Properties predicted by machine learning for known or invented materials.

We ran ML-HSE06 on Tc₂Te₇ (Cmc2₁, No. 36) and found that its predicted Eg is 0.95 eV.
When V₈Pt₅Ag₃Sn₆As₂ (I4̄3m, No. 217) is calculated with ML-HSEsol, the predicted Eg is 0.61 eV.
We ran ML-DD-r2SCANH on Ba2ZrSnO6 (Fm-3m) and found that its predicted Eg is 6.80 eV.
We ran ML-HSE06 on Pu7InCu7RhF48 (R-3) and found that its predicted Eg is 2.64 eV.
When Lu3Te2S2 (C2/m) is calculated with ML-HSE06, the predicted Eg is 0.00 eV.
When NaFeAs₂O₇ (P2₁/c, No. 14) is calculated with ML-HSE06, the predicted Eg is 4.11 eV.
We ran ML-DD-RSH-CAM with spin-orbit coupling on Y(SeH)₂Cl (P2₁/m, No. 11) and found that its predicted Eg is 3.24 eV.
When Cs2PtTeSe (Imm2) is calculated with ML-DD-r2SCANH with spin-orbit coupling, the predicted Eg is 2.12 eV.
We ran ML-HSE06 on NbInGa₆Sb₈ (F4̄3m, No. 216) and found that its predicted Eg is 0.43 eV.
We ran ML-HSE06 on MgBi₂Rh₂S₂O₁₂ (C2, No. 5) and found that its predicted Eg is 2.64 eV.
When Na₂Cd₂OTe₂ (C2/m, No. 12) is calculated with ML-HSE06, the predicted Eg is 1.96 eV.
When Ba₇Sr₂Cu₈C₇O₂₁F₂₀ (Pbcm, No. 57) is calculated with ML-HSE06, the predicted Eg is 3.57 eV.
When ZnGa2SnAs4 (I-42m) is calculated with ML-HSE06, the predicted Eg is 1.01 eV.
We ran ML-HSE06 on Cs2PaI5Br (I4mm) and found that its predicted Eg is 3.19 eV.
We ran ML-HSE06 on CsNaTeH₂ (P1̄, No. 2) and found that its predicted Eg is 3.43 eV.
We ran an ML model of an optimally tuned hybrid with spin-orbit coupling on CuMnO₂ (P2/m, No. 10) and found that its predicted Eg is 1.90 eV.
When TlIn2NpI6 (Cmm2) is calculated with ML-HSE06, the predicted Eg is 2.60 eV.
When Cs2Zn3SnP4 (C222) is calculated with ML-DD-r2SCANH with spin-orbit coupling, the predicted Eg is 1.08 eV.
When TlLaW₂O₈ (C2/m, No. 12) is calculated with ML-HSE06 with spin-orbit coupling, the predicted Eg is 4.27 eV.
We ran ML-HSE06 on KCuCrO₂S (P2₁/m, No. 11) and found that its predicted Eg is 1.41 eV.
We ran ML-HSE06 on C4H3Br3N2 (P-1) and found that its predicted Eg is 4.30 eV.
When Cs₄WO₅ (P1̄, No. 2) is calculated with ML-HSE06, the predicted Eg is 4.15 eV.
When Zr₂TiSi₂GeO₁₂ (P2₁2₁2, No. 18) is calculated with ML-HSE06, the predicted Eg is 4.76 eV.
When NiMoO₅ (P4/n, No. 85) is calculated with ML-GW (G0W0@r2SCAN), the predicted Eg is 1.87 eV.